Estimated by a model fitted to DFT

| formula | method | W_sep [J m⁻²] |
|---|---|---|
| cubic Fe(110) covered by hexagonal Nb₃Te₄(101̄0) | estimated r2SCAN+rVV10 | 1.9 |